# ML estimates (not simulated directly)

## ZnCu7 in Pmmm, #47, (001) surface
ML-RPBE results
O adsorption energy (RPBE): 0.69 eV